Within ML-r²SCAN+rVV10, V2Si2Pd4Se9 [Pbam] (remark: without LO-TO splitting) is found to have a highest-frequency Γ mode without LO–TO splitting of 457 cm⁻¹.
SrSn2O5 [Cmcm] was studied in ML-r²SCANh (remark: without LO-TO splitting), where its highest-frequency Γ mode without LO–TO splitting equals 762 cm⁻¹.
potassium permanganate (KMnO4) [I41/a] was studied in ML-r2SCAN meta-GGA (remark: without LO-TO splitting), where its highest-frequency Γ mode without LO–TO splitting equals 1004 cm⁻¹.
Zr3Zn2Hg2Se11 [P-4m2] was studied in ML-r²SCAN+rVV10 (remark: without LO-TO splitting), where its highest-frequency Γ mode without LO–TO splitting equals 264 cm⁻¹.
Within ML-r2SCAN meta-GGA, Sc2Co2Ga [Immm] (remark: without LO-TO splitting) is found to have a highest-frequency Γ mode without LO–TO splitting of 265 cm⁻¹.
Within ML-PBE0, cesium periodate (CsIO4) [P213] (remark: without LO-TO splitting) is found to have a highest-frequency Γ mode without LO–TO splitting of 902 cm⁻¹.
Within ML-r²SCANh, zinc gallium selenide (ZnGa2Se4) [I-4] (remark: without LO-TO splitting) is found to have a highest-frequency Γ mode without LO–TO splitting of 258 cm⁻¹.
CsFeO2 [P6322] was studied in ML-PBEsol+U (remark: without LO-TO splitting), where its highest-frequency Γ mode without LO–TO splitting equals 748 cm⁻¹.
La6WO12 [P1] was studied in ML-r2SCAN meta-GGA (remark: without LO-TO splitting), where its highest-frequency Γ mode without LO–TO splitting equals 746 cm⁻¹.
Within ML-r²SCAN+rVV10, BaAgTaS4 [P21/m] (remark: without LO-TO splitting) is found to have a highest-frequency Γ mode without LO–TO splitting of 445 cm⁻¹.
KInTe [Pnma] was studied in ML-r2SCAN meta-GGA (remark: without LO-TO splitting), where its highest-frequency Γ mode without LO–TO splitting equals 166 cm⁻¹.
Within ML-r²SCAN+U, iron uranate (FeUO4) [P2/m] (remark: without LO-TO splitting) is found to have a highest-frequency Γ mode without LO–TO splitting of 703 cm⁻¹.